Surrogate-model predictions

Compound; Theory; Remark; Interfacial work of separation [J/m2]
TaN(11-20) (P-6m2) deposited on LaMg(110); ML-r²SCAN+rVV10; -; 2.88
Re(0001) deposited on GaAs(110); ML-r²SCAN+rVV10; this method failed a lab check: work of separation; 2.61
Pca21 ZrO2(100) on F-43m BeTe(100); ML-r²SCAN+rVV10; -; 1.29
C2/m NbAs2(20-1) on P63/m Nb3S4(11-20); ML-r²SCAN+rVV10; -; 1.03
TaP(001) deposited on SrMg2Sb2(0001); ML-r²SCAN+rVV10; this method failed a lab check: work of separation; 2.04
Fm-3m LiF(100) on P-3m1 Cs2PtC2(11-20); ML-r²SCAN+rVV10; -; 0.37
hexagonal MoS2(0001) deposited on ilmenite-type CaSnO3(0001); ML-r²SCAN+rVV10; -; 0.45
ZrSe3(001) deposited on Ba3P2O8(0001); ML-r²SCAN+rVV10; -; 0.28
RbCaF3(110) deposited on CaF2(110); ML-r²SCAN+rVV10; -; 0.78
NdCd(110) deposited on Hf5Ge3(10-10); ML-r²SCAN+rVV10; -; 2.82
PdTe(0001) deposited on RbAu(110); ML-r²SCAN+rVV10; this method failed a lab check: work of separation; 0.89
Os(0001) deposited on Gd2BiO2(001); ML-r²SCAN+rVV10; -; 3.45
P42/n Hf3Ge(100) on Fm-3m Ca(100); ML-r²SCAN+rVV10; -; 1.9
Mo2N(001) deposited on Ca2AsI(10-14); ML-r²SCAN+rVV10; this method failed a lab check: work of separation; 1
In(110) deposited on CaBr2(010); ML-r²SCAN+rVV10; this method failed a lab check: work of separation; 0.21
Ca(110) deposited on Ir3Si4(100); ML-r²SCAN+rVV10; -; 2.26
Ru(0001) deposited on Zr(0001); ML-r²SCAN+rVV10; -; 5.22
R32 Ni3S2(10-11) on P63/mmc InSe(0001); ML-r²SCAN+rVV10; this method failed a lab check: work of separation; 0.44
Ti3O(10-10) deposited on TiH2(101); ML-r²SCAN+rVV10; -; 2.67
Os(10-11) deposited on GaAs(110); ML-r²SCAN+rVV10; this method failed a lab check: work of separation; 3.17
TiSi2(001) (Fddd) deposited on monoclinic MoO2(010); ML-r²SCAN+rVV10; -; 2.39
I4/mcm Zr2Ni(110) on F-43m TmNiSb(100); ML-r²SCAN+rVV10; this method failed a lab check: work of separation; 3.09
HfN(100) deposited on LaS(100); ML-r²SCAN+rVV10; -; 1.09
Nb3Si(110) deposited on In(101); ML-r²SCAN+rVV10; -; 2.77